compound, symmetry, functional, result
Rb2GeP2, #72, ML-r2SCAN+rVV10, lattice vibrational free energy at 200 K -2.2 meV/atom
AcPaO4, C2/c, ML-r2SCAN+U, ρ_calc 9.3 g/cm^3
Ba5Mg2Zn, Pbam, ML-r2SCAN meta-GGA, magnetic moment per atom 0.005 Bohr magnetons per atom
Ti4CdC2S, P-6m2, ML-r2SCAN meta-GGA, ρ_calc 5.41 g/cm^3
In4SSe3, #186, ML-r2SCAN meta-GGA, volume per atom 29.8 Å^3/atom
TiMo3, Fm-3m, ML-r2SCAN meta-GGA, "ħω_p (intraband, unscreened) 7.44 eV"
lanthanum rhodate (LaRhO3), #194, ML-r2SCAN+U, elastic stiffness C33 286 GPa
KRhS2, #194, ML-HSE06 hybrid DFT, estimated minimum direct band gap 2.38 eV